Surrogate-model predictions

Compound & Case & Functional & Remark & Result \\
\hline
wurtzite GaN & Mo_Ga-S_N pair & ML-HSE06 & shallow levels aren't counted & +3/+2 level relative to the VBM 0.74 eV \\
4H-SiC & nearest-neighbor pair of sulfur at a carbon site and a F_Si substitution & ML-estimated HSE06 & shallow levels aren't counted & transition level above valence band (-1/-2) 3.09 eV \\
β-Ga2O3 & C on Ga's site next to interstitial Na & estimated HSE06 & shallow levels aren't counted & transition level above valence band (+2/0) 3.9 eV \\
monoclinic HfO2 & Br on O's site next to interstitial N & ML-estimated HSE06 & shallow levels aren't counted & ε(+6/+4) above the valence band maximum 0.16 eV \\